{"formula": "BeB2O4", "sg": "P1, no. 1", "xc": "ML-r2SCAN", "average electron effective mass [m_0]": 0.71}
{"formula": "BL TiPbS4", "xc": "ML-r2SCAN+rVV10", "remark": "this method failed a lab check", "work of separation [J m-2]": 0.313}
{"formula": "SmNbN2 (samarium niobium nitride)", "sg": "Pnma, no. 62", "xc": "ML-r2SCAN+rVV10", "shear modulus μ [GPa]": 134}
{"formula": "CdPdCl4 (cadmium palladium chloride)", "sg": "I4/mcm, no. 140", "xc": "ML-HSE06", "estimated bandgap [eV]": 2.72}
{"formula": "film of cubic SiGe(110) on orthorhombic Ba5Sb4(100)", "xc": "ML-r2SCAN+rVV10 with HSE06 band edges", "valence band discontinuity ΔE_v (positive if higher in SiGe) [eV]": 0.19}
{"formula": "Co2Pd3Ge3 (cobalt palladium germanide)", "sg": "Pbam, no. 55", "xc": "ML-r2SCAN", "bulk modulus [GPa]": 161}
{"formula": "AcCrO3 (actinium chromium oxide)", "sg": "R-3c, no. 167", "xc": "ML-r2SCAN+U", "mean linear CTE at 300 K [ppm/°C]": 8.0}
{"formula": "TeVSbO6", "sg": "Pbcn, no. 60", "xc": "ML-r2SCAN+U", "bulk modulus [GPa]": 48.8}
{"formula": "ZnMgS (6.25% Zn)/AlAsP (31.25% P) on GaAs(001)", "xc": "ML-HSE06 + SOC", "remark": "this method failed a lab check", "conduction band discontinuity ΔE_c (positive if higher in AlAs0.6875P0.3125) [eV]": -0.33}
{"formula": "YZnPO", "sg": "R-3m, no. 166", "case": "substitutional W on the Y site (WY), growth conditions most conducive to defect formation", "xc": "ML-r2SCAN with HSE06 band edges", "remark": "further charges may be stable", "defect formation energy with E_F halfway between the VBM and CBM [eV]": 2.93}
{"formula": "interface between MoNi3 and Ga2AsSb(001)", "xc": "ML-r2SCAN with HSE06 band edges", "remark": "this method failed a lab check", "n-type barrier height [eV]": 0.16}
{"formula": "Y3Ag11Te5 (yttrium silver telluride)", "sg": "P-6m2, no. 187", "xc": "ML-r2SCAN+rVV10", "estimated bandgap [eV]": 0.00}
{"formula": "Tl2Zr2O7 (thallium zirconium oxide)", "sg": "Fd-3m, no. 227", "case": "(111)-oriented surface", "xc": "ML-r2SCAN", "surface energy per unit area [J m-2]": 0.90}
{"formula": "AlSb (aluminum antimonide)", "sg": "P63mc, no. 186", "case": "Al-on-Sb antisite defect (AlSb)", "xc": "ML-r2SCAN with HSE06 band edges", "remark": "further charges may be stable", "(0/−) charge transition level above the VBM [eV]": 0.32}
{"formula": "Ag2SnTe2S", "sg": "P21, no. 4", "case": "(10-2)-oriented surface", "xc": "ML-RPBE", "adsorption energy of CO calculated with the RPBE functional [eV]": -0.12}
{"formula": "LaCr2S4 (lanthanum chromium sulfide)", "sg": "Pnma, no. 62", "xc": "ML-MS2", "heat of formation [eV per atom]": -1.28}
{"formula": "tin germanium tungsten oxide glass (Ge/(Sn+Ge+W) = 0.26, W/(Sn+Ge+W) = 0.21)", "xc": "ML-r2SCAN with HSE06's shift", "remark": "a learned potential made the glass; this method failed a lab check", "estimated Tauc gap energy E_T [eV]": 3.58}
{"formula": "Na2CuSb (sodium copper antimonide)", "sg": "Cmcm, no. 63", "xc": "ML-r2SCAN+rVV10", "remark": "without LO-TO splitting", "ω_max(Γ) [1/cm]": 253}
{"formula": "film of rhombohedral MgAl2Se4(0001) on cubic GaN(110)", "xc": "ML-r2SCAN+rVV10 with HSE06 band edges", "valence band discontinuity ΔE_v (positive if higher in MgAl2Se4) [eV]": 0.80}
{"formula": "Co(0001) bonded to NaTaO3(010) (orthorhombic perovskite structure)", "xc": "ML-r2SCAN+rVV10", "remark": "this method failed a lab check", "work of separation [J m-2]": 0.72}
{"formula": "ZnSi4C4O", "sg": "R3m", "case": "(11-20) surface", "xc": "ML-r2SCAN+rVV10", "ionization energy [eV]": 5.31}
{"formula": "Ba14SmTa7Ga7IO43", "sg": "Fm-3m", "case": "temperature: 300", "xc": "ML-r2SCAN", "directionally averaged lattice thermal conductivity κ_l at 300 K for a monoisotopic composition (Peierls–Boltzmann equation, r2SCAN) [W/(m·K)]": 4.3}
{"formula": "TaFe2C2 (tantalum iron carbide)", "sg": "P-3m1, no. 164", "case": "(201)-oriented surface", "xc": "ML-r2SCAN", "work function Φ [eV]": 4.09}
{"formula": "Hg2P2Se6", "sg": "C2/c, no. 15", "xc": "ML-HSE06+D3", "estimated bandgap [eV]": 1.92}
{"formula": "In0.25Ga0.75As0.5P0.5/AlSbP (50% P) on GaAs(001)", "xc": "ML-HSE06 + SOC", "remark": "this method failed a lab check", "conduction band discontinuity ΔE_c (positive if higher in AlSb0.5P0.5) [eV]": -0.09}
{"formula": "Zn2Rh3O8 (zinc rhodium oxide)", "sg": "R-3m, no. 166", "xc": "ML-r2SCAN", "shear modulus μ [GPa]": 47.2}
{"formula": "a-ZrO2 with a crystalline HfAlN2 metal gate", "xc": "ML-r2SCAN", "remark": "a learned potential made the glass", "ideal work of separation with unrelaxed surfaces [J m-2]": 3.55}
{"formula": "InGaAs (31.25% In)/In0.4375Al0.5Ga0.0625As0.75Sb0.25 on AlAs0.625Sb0.375(110)", "xc": "ML-HSE06 + SOC", "remark": "this method failed a lab check", "valence band discontinuity ΔE_v (positive if higher in In0.3125Ga0.6875As) [eV]": -0.09}
{"formula": "V2S3 (vanadium sulfide)", "sg": "P-1, no. 2", "xc": "ML-r2SCAN", "estimated bandgap [eV]": 0.05}
{"formula": "CsZn2HP2O8", "sg": "Cmce, no. 64", "xc": "ML-r2SCAN", "bulk modulus [GPa]": 43.6}
{"formula": "BaAc2O4 (barium actinium oxide)", "sg": "Cmcm, no. 63", "case": "Ba-on-O antisite defect (BaO)", "xc": "ML-HSE06", "remark": "further charges may be stable", "(+/0) charge transition level above the VBM [eV]": 3.79}
{"formula": "Al3Sc(111) bonded to TiSi2(010) (C49 structure)", "xc": "ML-r2SCAN+rVV10", "remark": "this method failed a lab check", "work of separation [J m-2]": 2.50}